Surrogate-model predictions

Task: estimate the ML-r2SCAN+rVV10 result for Cr (110) on a WC (101̄0) substrate.
Answer: work of separation 5.4 J/m²

Q: What does ML-r2SCAN+rVV10 give for CuCl (100) on a K₂Se (110) substrate?
A: The work of separation is 0.8 J/m².

Q: What does ML-r2SCAN+rVV10 give for Ce(111) on HfN(110) (rock salt structure) (remark: this method has passed no lab check, and failed one on pairs that react)?
A: The work of separation is 3.5 J/m².

Task: estimate the ML-r2SCAN+rVV10 result for CuAu₃ (100) on a SnF₃ (100) substrate (remark: this method failed a lab check: work of separation).
Answer: work of separation 0.6 J/m²